Surrogate-model predictions

MgAu(111) (Pm$\bar{3}$m) on Ti$_4$O$_5$(100) (I4/m) by surrogate r2SCAN+rVV10 → ideal work of separation 2 J m⁻²
YSi$_2$(11$\bar{2}$0) (P6/mmm) on BaNbO$_3$(100) (Pm$\bar{3}$m) by surrogate r2SCAN+rVV10 → ideal work of separation 1.5 J m⁻²
ScPd$_3$(111) (Pm$\bar{3}$m) on As(0001) (R$\bar{3}$m) by surrogate r2SCAN+rVV10 → ideal work of separation 1.7 J m⁻²
YGe$_3$(001) (Cmcm) on NbN(10$\bar{1}$0) (P$\bar{6}$m2) by surrogate r2SCAN+rVV10 → ideal work of separation 1.6 J m⁻²
P63/mmc Ta2GaC(0001) on P-62m Pd2Si(0001) by surrogate r2SCAN+rVV10 → ideal work of separation 4.6 J m⁻²
Ga$_2$S$_3$(010) (Cc) on SrS(100) (Fm$\bar{3}$m) by surrogate r2SCAN+rVV10 → ideal work of separation 0.5 J m⁻²
Cs(110) (Im$\bar{3}$m) on Ti$_3$B$_4$(001) (Immm) by surrogate r2SCAN+rVV10 → ideal work of separation 0.4 J m⁻²
Cu$_3$Au(111)/graphite-structured C(0001) stack by surrogate r2SCAN+rVV10 (remark: this method failed its lab check) → ideal work of separation 0.4 J m⁻²
Li(110)/LaOCl(001) stack by surrogate r2SCAN+rVV10 (remark: this method failed a lab check: a work of adhesion's change between two substrates) → ideal work of separation 0.5 J m⁻²
Ni$_3$C(01$\bar{1}$2) (R$\bar{3}$c) on Ca$_2$GeO$_4$(100) (Pnma) by surrogate r2SCAN+rVV10 (remark: this method failed a lab check: work of separation) → ideal work of separation 1.2 J m⁻²
I4/mcm Ni2B(110) on P42/nmc ZrO2(100) by surrogate r2SCAN+rVV10 (remark: this method failed a lab check: work of separation) → ideal work of separation 2 J m⁻²
Mo$_2$GaC(0001) (P6$_3$/mmc) on TiO$_2$(101) (P4$_2$/mnm) by surrogate r2SCAN+rVV10 (remark: this method failed a lab check: work of separation) → ideal work of separation 2.7 J m⁻²
Ta$_5$B$_6$(010) (Cmmm) on GaP(110) (F$\bar{4}$3m) by surrogate r2SCAN+rVV10 (remark: this method failed a lab check: work of separation) → ideal work of separation 2.5 J m⁻²
Hf(0001) on N-ended Ta2N(11−21) (ε-Fe2N structure) by surrogate r2SCAN+rVV10 (remark: this method has passed no lab check, and failed one on pairs that react) → ideal work of separation 4.5 J m⁻²
Al(110) (Fm$\bar{3}$m) on YFeO$_3$(001) (Pnma) by surrogate r2SCAN+rVV10 (remark: this method failed a lab check: work of separation) → ideal work of separation 2.3 J m⁻²
Ti$_2$InN(0001) (P6$_3$/mmc) on Y$_5$Ge$_3$(0001) (P6$_3$/mcm) by surrogate r2SCAN+rVV10 → ideal work of separation 3 J m⁻²
TaN(100) (Fm$\bar{3}$m) on GeAsSe(001) (Pnna) by surrogate r2SCAN+rVV10 (remark: this method failed a lab check: work of separation) → ideal work of separation 1.1 J m⁻²
TiSe$_2$(0001) (P$\bar{3}$m1) on WB$_2$(10$\bar{1}$2) (P6$_3$/mmc) by surrogate r2SCAN+rVV10 → ideal work of separation 1.1 J m⁻²
ThN(100) (Fm$\bar{3}$m) on AlSb(110) (F$\bar{4}$3m) by surrogate r2SCAN+rVV10 (remark: this method failed a lab check: work of separation) → ideal work of separation 1.2 J m⁻²
Fm-3m ScB12(110) on Pm-3m LaPd3(111) by surrogate r2SCAN+rVV10 → ideal work of separation 3.2 J m⁻²
Pn-3m SiC2N4(100) on Ibam Ba2ZnAs2(010) by surrogate r2SCAN+rVV10 → ideal work of separation 0.8 J m⁻²
NbIr$_3$(100) (Pm$\bar{3}$m) on LaRu$_2$(100) (Fd$\bar{3}$m) by surrogate r2SCAN+rVV10 → ideal work of separation 4.7 J m⁻²
Cmcm VB(010) on P42/mnm SnO2(101) by surrogate r2SCAN+rVV10 (remark: this method failed a lab check: work of separation) → ideal work of separation 3.7 J m⁻²
Pm-3m NbRh3(100) on P-3m1 Ta2C(0001) by surrogate r2SCAN+rVV10 → ideal work of separation 6.1 J m⁻²